Calculated results with some random noise added

Q: What does approximate HSE06 give for the Ti-on-Hf substitution directly beside the Sc-on-Hf substitution in polar orthorhombic HfO2?
A: The energy released by the reaction Sc_Hf(0) + Ti_Hf(0) → Sc_Hf–Ti_Hf(0) is -0.07 eV.